Predictions of a model fitted to DFT for real and hypothetical materials (not simulated directly).

| Crystal | Space group | Theory | Remark | Highest zone-center phonon frequency [cm-1] |
|---|---|---|---|---|
| Sc5TlTe7S2 | C2 | ML-r2SCAN+rVV10 | without LO-TO splitting | 304 |
| Ag3AuIn3O8 | P-1, no. 2 | ML-DFT (r2SCAN) | without LO-TO splitting | 619 |
| Na4Zn3S5 | C2/m | ML-r2SCAN+rVV10 | without LO-TO splitting | 357 |
| Ca2AlSiP | P21/m | ML-DFT (r2SCAN) | without LO-TO splitting | 447 |